Estimated by a model fitted to DFT

crystal & functional & remark & work of separation [J m⁻²] \\
\hline
Ni$_3$P(101) [I-4]/V$_2$AlC(0001) [P6$_3$/mmc] interface & surrogate r2SCAN+rVV10 & - & 4.77 \\
P213 RuSi(100) on Imm2 SrSi6N8(100) & surrogate r2SCAN+rVV10 & - & 2.58 \\
Pt$_2$Ge(11-21) [P-62m]/ZrIr$_3$(111) [Pm-3m] interface & surrogate r2SCAN+rVV10 & - & 3.76 \\
K(110) on top of fluorite-structured CeO$_2$(110) & surrogate r2SCAN+rVV10 & this method failed a lab check: a work of adhesion's change between two substrates & 0.95 \\
Ni$_3$C(01-12) [R-3c]/Si$_2$N$_2$O(010) [Cmc2$_1$] interface & surrogate r2SCAN+rVV10 & this method failed a lab check: work of separation & 2.62 \\
CdCl$_2$(0001) [R-3m]/Li$_3$Sb(100) [Fm-3m] interface & surrogate r2SCAN+rVV10 & - & 0.38 \\
CuAu(101) on Ni2B(112) (CuAl2 structure) & surrogate r2SCAN+rVV10 & this method has passed no lab check, and failed one on pairs that react & 2.99 \\
P6/mmm YCu5(10-10) on R3m Sb2TeSe2(0001) & surrogate r2SCAN+rVV10 & this method failed a lab check: work of separation & 1.7 \\